# ML estimates for materials that may not exist (not first-principles results)

- HgCdTe2 [Pbam], temperature: 300: ML-r2SCAN+rVV10 mean lattice thermal conductivity with one isotope of each element at 300 K by the Boltzmann equation in r2SCAN 0.46 W/(m K)
- SeTe [Pnma]: ML-r2SCAN+D4 mean lattice thermal conductivity with one isotope of each element at 300 K by the Boltzmann equation in r2SCAN 1.39 W/(m K)
- Ba11Ta7N3O24 [R3m], temp. 300 K: ML-r²SCAN isotopically pure lattice thermal conductivity 1.74 W/(m K)
- AsPPd [P4_32_12], temp. 300 K: ML-r²SCAN isotopically pure lattice thermal conductivity 24.4 W/(m K)
- Zn3H2O2 [R-3m], temperature: 300: ML-r2SCAN+rVV10 mean lattice thermal conductivity with one isotope of each element at 300 K by the Boltzmann equation in r2SCAN 6.4 W/(m K)
- TlIn2Cu3F18 [P4_122], temp. 300 K: ML-r²SCAN isotopically pure lattice thermal conductivity 1.28 W/(m K)
- Na3Sm2Tl3Te3O15 [C2/m]: ML-r²SCAN mean lattice thermal conductivity with one isotope of each element at 300 K by the Boltzmann equation in r2SCAN 1.21 W/(m K)
- Y2SeS2 [Pnma], temperature: 300: ML-r²SCAN mean lattice thermal conductivity with one isotope of each element at 300 K by the Boltzmann equation in r2SCAN 2.75 W/(m K)
- Ge12Te8SeS3 [Cmm2], at 300 K: ML-r2SCAN+rVV10 isotopically pure lattice thermal conductivity 2.00 W/(m K)
- MgMn3TiO8 [C2/m], temp. 300 K: ML-r2SCAN+U isotopically pure lattice thermal conductivity 10.3 W/(m K)
- CsLaMgSe3 [Cmcm], temp. 300 K: ML-r2SCAN+rVV10 isotopically pure lattice thermal conductivity 1.19 W/(m K)
- TmNaTe2 [P-42_1m], temp. 300 K: ML-r2SCAN+rVV10 isotopically pure lattice thermal conductivity 2.13 W/(m K)